According to ML-DFT (r2SCAN), TiPtGa (space group P63/mmc) has an ω_p,max of 4.4 eV.